{"compound": "bilayer Ta₄Cu₂PdSe₁₂", "method": "ML-r²SCAN+rVV10", "remark": "this method failed a lab check", "energy per unit area required to separate the layers [J/m²]": 0.34}